Estimates, from a fitted model

Columns: ML-estimated atomic volume Ω [Å³]; ML-estimated Debye temperature [kelvin]; ML-estimated bulk modulus [GPa]
BaSi$_{3}$O$_{6}$ | 14.1 440 68
Rb$_{9}$Y$_{3}$Si$_{12}$O$_{32}$F$_{2}$ | 15.7 430 62